{"compound": "Ho₅Sc₁₀Ge₆Pt₃", "space_group": "P6₃/mcm", "method": "ML-DFT (r2SCAN)", "room-temperature resistivity [μΩ-cm]": 172}